Approximate values from a learned model for possibly hypothetical materials.

HfMg3Ge (space group Pm-3m) by ML-r²SCAN → elastic stiffness C44 41.5 GPa
B5 Ir3 W2 (space group Imm2) by ML-r²SCAN → B/G 1.66
P2_1/c LaTaO4 (001) on an I-42d CaGeN2 (110) substrate by ML-r²SCAN+rVV10 → interface dipole -0.07 eV
Bi1 P1 Sb2 (space group R3m) by ML-r²SCAN+rVV10 → imaginary permittivity ε″ at 633 nm 28.4
Al1 Ba2 F1 O9 Si1 Sr4 (space group I-4) by ML-r²SCAN+SOC → k-linear spin-splitting coefficient of the valence band 0.0742 eV Å
Cd1 Ga4 P4 S1 (space group R3m), O atom occupying a Cd lattice site, in the growth that favours it most by ML-r²SCAN with HSE06 band edges (remark: further charges may be stable) → energy of formation for net charge -1 with the electron chemical potential at the VBM 3.29 eV
As2 Cu1 Fe1 La2 O2 (space group P-4m2), at 300 K by ML-r²SCAN → percentage share of four-phonon interactions in the scattering of heat-conducting phonons 10.6
Al1 B4 Mn1 (space group P6/mmm) by ML-r²SCAN → ρ_0λ along the best axis 14.6 ×10⁻¹⁶ Ω m²
gallium monoxide (space group P-6m2) by ML-r²SCAN+rVV10 → lattice vibrational free energy at 100 K 61.5 meV per atom
Ga1 In1 S4 Zn1(001) surface (space group P2_1/m), from the bulk band edges by ML-HSE → conduction band minimum below the vacuum level 4.18 eV
As1 Cu1 S3 Sr1 (space group Pbam) by ML-r²SCAN+SOC → magnitude of the conduction-band spin splitting 0.0 meV
Hf1 N4 Np1 Sc2 (space group P6_3/mmc) by ML-r²SCAN → maximum on-site magnetic moment 2.68 Bohr magnetons
CaSiB2S6 (space group Cccm) by ML-r²SCAN+SOC → band gap E_g including spin-orbit coupling (r2SCAN) 2.69 eV
In2 La7 Ni2 Si2 Tl2 (space group P3m1) by ML-r²SCAN → ε_1 at 633 nm 0.9
Am1 O4 Sb1 (space group P-1), at 300 K by ML-r²SCAN+U → phonon thermal diffusivity D_ph 1.75 mm²/s
Ag1 In1 S3 Zn1 (space group Cm) by ML-r²SCAN+rVV10 and r²SCAN → maximum g_33 over all directions 75 mV m/N